compound, symmetry, case, theory, remark, result
bcc vanadium metal(110) surface, -, -, ML-r²SCAN, -, adsorption energy of H by r2SCAN -1.10 eV
RuNi2Pt(001) surface, "P42/mmc, #131", -, ML-r²SCAN, -, work function 4.82 eV
Sr3VSe5(201) surface, "Pnma, #62", -, ML-r²SCAN, -, ionization potential 3.89 eV
ZnSe (zinc monoselenide), "P63mc, #186", Co_Zn, ML-HSE, further charges may be stable, transition level above valence band (0/-1) 2.32 eV
Fd-3m YIr2(110)/Cmcm Ta3N5(110), -, -, ML-r²SCAN+rVV10, this method failed a lab check, work of separation 2.77 J/m²
Ti6BAs2, "P-62m, #189", -, ML-r²SCAN, -, plasma frequency 2.11 eV
In2Hf2Ta2N3(0001) surface, "P-3m1, #164", -, an ML model of the study of adsorption in HSE06+D4 (starting from r²SCAN's structures), -, adsorption energy of O by HSE06+D4 0.42 eV
Cu3Ir4O12(310) surface, "Im-3, #204", -, ML-RPBE, -, adsorption energy of O by RPBE 1.66 eV
KTl11Ag3Br12Cl3, "Cmc21, #36", -, ML-r²SCAN+rVV10, -, formation energy -0.93 eV per atom
crystalline Hf3ZrN4 on ZrO2, -, -, ML-r²SCAN, a learned potential made the glass; this method failed a lab check, effective work function 3.46 eV
BPH, P63mc, Sn on P's site, "an ML model of the study of a defect (r²SCAN, against HSE06's band edges)", further charges may be stable, "defect's formation energy in mid-gap, under the growth that favours it 1.66 eV"
PbAu4(AsO4)3, P-1, -, ML-r²SCAN+U, -, estimated band gap 0.51 eV
ErCo9Si4, "I4/mcm, #140", -, "ML-r²SCAN, quasi-harmonic to first order", -, mean linear thermal expansion at 300 K by r2SCAN 9.8 10⁻⁶/K
Zr2Pd/Ge(110) interface, -, -, ML-r²SCAN, -, interface energy -0.41 J/m²
Mg2ZnP2(10-12) surface, "P3m1, #156", from the bulk band edges, ML-r²SCAN, -, ionization potential 4.36 eV
"amorphous titanium hafnium magnesium oxide (Hf/(Ti+Hf+Mg) = 0.15, Mg/(Ti+Hf+Mg) = 0.12)", -, -, ML-r²SCAN with HSE06's shift, a learned potential made the glass; this method failed a lab check, estimated Tauc gap 4.12 eV